Estimates for ideal, clean interfaces

Compound  Theory  Remark  Result
Fd-3m Ti2C(100) on Pm-3m YbIn(100)  surrogate r²SCAN+rVV10  -  work of interfacial separation 2.41 J/m²
hexagonal Co(0001) grown on hexagonal TaSi2(10-10)  surrogate r²SCAN+rVV10  -  work of interfacial separation 4.12 J/m²
trigonal AgScSe2(0001) grown on cubic Ge(100)  surrogate r²SCAN+rVV10  -  work of interfacial separation 1.32 J/m²
Nb(110)/CoSi2(111) (fluorite type)  surrogate r²SCAN+rVV10  this method has passed no lab check, and failed one on pairs that react  work of separation (WoS) 4.07 J/m²
P-3m1 Ag2F(10-10) on P-3m1 PtSe2(0001)  surrogate r²SCAN+rVV10  -  work of interfacial separation 0.68 J/m²
Pm-3m AuZn(111) on Pnma Bi2S3(100)  surrogate r²SCAN+rVV10  this method failed a lab check: work of separation  work of interfacial separation 0.64 J/m²
bcc Mo(110) grown on hexagonal MoTe2(0001)  surrogate r²SCAN+rVV10  this method failed a lab check: work of separation  work of interfacial separation 1.6 J/m²
cubic LaH2(110) grown on tetragonal CuAlS2(101)  surrogate r²SCAN+rVV10  this method failed a lab check: work of separation  work of interfacial separation 1.26 J/m²
I4/mmm TiAl3(112) on Pm-3m TbHg(100)  surrogate r²SCAN+rVV10  -  work of interfacial separation 2.7 J/m²
I4/mmm In(001) on P63mc ZnO(10-10)  surrogate r²SCAN+rVV10  this method failed a lab check: work of separation  work of interfacial separation 1.1 J/m²
C15 NdPt2(111) grown on cubic BaO(100)  surrogate r²SCAN+rVV10  this method failed a lab check: work of separation  work of interfacial separation 1.31 J/m²
cubic ZrN(100) grown on orthorhombic Ti6Ge5(110)  surrogate r²SCAN+rVV10  -  work of interfacial separation 2.2 J/m²
cubic HfW2(110) grown on TiSi2(021) (Cmcm)  surrogate r²SCAN+rVV10  -  work of interfacial separation 4.76 J/m²
Pm-3m TiRe(110) on I41/amd Mo2N(001)  surrogate r²SCAN+rVV10  -  work of interfacial separation 4.65 J/m²
Fm-3m Ca(110) on Im-3m Na(100)  surrogate r²SCAN+rVV10  -  work of interfacial separation 0.67 J/m²
hexagonal Hf(0001) grown on trigonal Hf2N2S(0001)  surrogate r²SCAN+rVV10  this method failed a lab check: work of separation  work of interfacial separation 3.21 J/m²